Estimated by a model fitted to DFT

formula	theory	remark	work of separation W_sep [J m-2]
orthorhombic BaPd (010)/L10 MnPt (001) junction	ML-predicted r2SCAN+rVV10	-	1.8
MAX-phase Ti2GaN (0001)/SiC (111)B (F-43m) junction	ML-predicted r2SCAN+rVV10	this method failed a lab check: work of separation	6.3
fcc Au (100)/AlB2-type YSi2 (10-11) junction	ML-predicted r2SCAN+rVV10	-	2.2
fcc Pb (111)/bcc Cr (111) junction	ML-predicted r2SCAN+rVV10	-	2.2
tetragonal BiOBr (001)/cubic ZnAl2O4 (100) junction	ML-predicted r2SCAN+rVV10	-	0.8
tetragonal TiSb2 (101)/hexagonal LaZn5 (10-10) junction	ML-predicted r2SCAN+rVV10	-	2.1
C2/m NbSb2(10-1) on P4/nmm LaSF(001)	ML-predicted r2SCAN+rVV10	this method failed a lab check: work of separation	0.3
R-3c LaAlO3(11-20) on R-3 ZnPtF6(01-12)	ML-predicted r2SCAN+rVV10	-	1.2
monoclinic NbSb2 (20-1)/rhombohedral RbTmS2 (10-14) junction	ML-predicted r2SCAN+rVV10	this method failed a lab check: work of separation	0.6
Pt (001) on top of MgWO4 (010) (wolframite structure)	ML-predicted r2SCAN+rVV10	this method failed a lab check: a work of adhesion's change between two substrates	0.8
cubic Nb3Ge (100)/trigonal Ti3O (10-11) junction	ML-predicted r2SCAN+rVV10	-	4.2
tetragonal CuAlSe2 (101)/rhombohedral Ga2O3 (10-11) junction	ML-predicted r2SCAN+rVV10	-	0.8
Au (111) on top of NiGe (210) (MnP structure)	ML-predicted r2SCAN+rVV10	this method has passed no lab check, and failed one on pairs that react	2.1
Ni(111) on Si-ended RuSi(111) (caesium chloride structure)	ML-predicted r2SCAN+rVV10	this method has passed no lab check, and failed one on pairs that react	4
orthorhombic SrRuO3 (100)/tetragonal MgF2 (101) junction	ML-predicted r2SCAN+rVV10	this method failed a lab check: work of separation	0.7
Pmmn RuB2(100) on Immm RbO(001)	ML-predicted r2SCAN+rVV10	this method failed a lab check: work of separation	0.5
cubic SrCl2 (110)/tetragonal ZnSnAs2 (110) junction	ML-predicted r2SCAN+rVV10	-	0.3
cubic Cs2TeBr6 (111)/trigonal CaI2 (0001) junction	ML-predicted r2SCAN+rVV10	-	0.2
orthorhombic Cr3C2 (001)/orthorhombic AgCuS (110) junction	ML-predicted r2SCAN+rVV10	this method failed a lab check: work of separation	2.3
B27-TiB (001)/C15 ScNi2 (100) junction	ML-predicted r2SCAN+rVV10	-	4.1
tetragonal MgF2 (100)/monoclinic BaBiO3 (111) junction	ML-predicted r2SCAN+rVV10	-	1.2
rhombohedral B13C2 (0001)/perovskite GdScO3 (110) junction	ML-predicted r2SCAN+rVV10	this method failed a lab check: work of separation	2.9
hexagonal Be (0001)/hexagonal K3Sb (0001) junction	ML-predicted r2SCAN+rVV10	this method failed a lab check: work of separation	0.8
Ce (111) on top of Y2Si2O7 (111) (thortveitite structure)	ML-predicted r2SCAN+rVV10	this method failed a lab check: a work of adhesion's change between two substrates	1.5